Learned estimates of DFT results for possibly hypothetical materials (not first-principles results):

Cd₁₅Hg₁₆O₁₆Se₁₆Tc (space group P1) was studied in ML-r²SCAN, where its atomisation energy per atom equals 2.40 eV atom⁻¹.
Within ML-r²SCAN, AlB₄Nb₂O₁₄Y (space group R32) is found to have an atomisation energy per atom of 6.83 eV atom⁻¹.
Within ML-r²SCAN, PtCoTi3 (space group Cmcm) is found to have an atomisation energy per atom of 5.50 eV atom⁻¹.
Ag₁₅O₉PPu (space group P2₁3) was studied in ML-r²SCAN, where its atomisation energy per atom equals 3.51 eV atom⁻¹.
CrGeLiTe₃ (space group P2₁/m) was studied in ML-r²SCAN+rVV10, where its atomisation energy per atom equals 3.27 eV atom⁻¹.
Sr6TeSe5 (space group C2/m) was studied in ML-r²SCAN+rVV10, where its atomisation energy per atom equals 4.64 eV atom⁻¹.
Within ML-r²SCAN, RuV (space group Pmma) is found to have an atomisation energy per atom of 5.86 eV atom⁻¹.
Cu₃Nb₂Pt (space group P6₃/mmc) was studied in ML-r²SCAN, where its atomisation energy per atom equals 5.24 eV atom⁻¹.